crystal & space group & case & functional & remark & result \\
\hline
barium hexatitanate & P1̄ & substitutional fluorine impurity at the oxygen site (FO) & an ML model of the study of a defect (r2SCAN, against HSE06's band edges) & further charges may be stable & E_form (mid-gap Fermi level, growth conditions favoring the defect) -1.24 eV \\
C₈H₁₂Br₂Cl₅ORe & P1̄ & - & ML-r2SCAN+rVV10 & - & effective mass of electrons 12.8 m0 \\
Ga₂Al₄Sb₃As₃ & C2 & - & ML-HSE06 & - & predicted E_g 1.65 eV \\
La₃As₄Si₄ (001) & P2/m & - & ML-r2SCAN+rVV10 & - & work function 4.70 eV \\
W(110) [Im3̄m] covered by ZnPdF₆(011̄2) [R3̄] & - & - & ML-r2SCAN+rVV10 & this method failed a lab check & interfacial work of separation 4.35 J m⁻² \\
AlSb/AlSb₀.₃₇₅As₀.₆₂₅ heterostructure (substrate: AlP₀.₆₈₇₅Sb₀.₃₁₂₅(001)) & - & - & ML-HSE06 + spin-orbit coupling & this method failed a lab check & hole barrier from the first layer into the second layer 0.60 eV \\
CaGe3S4 & Cmcm & - & ML-r2SCAN+U & without LO-TO splitting & highest optical phonon frequency at Γ 333 cm-1 \\
zinc pyrovanadate & C2/c & substitutional chlorine impurity at the oxygen site (Cl_{O}) & ML-HSE06 & further charges may be stable & (+/0) CTL above the VBM 2.28 eV \\